Neural-network predictions

Compound	Method	Remark	Work of separation W$_{sep}$ [J m⁻²]
Fm-3m PbTe(100) on F-43m BeTe(100)	ML-r2SCAN+rVV10	this method failed a lab check	0.6
Cmcm BaPd(010) on a Fm$\bar{3}$m cadmium oxide (100) substrate	ML-r2SCAN+rVV10	this method failed a lab check	1.1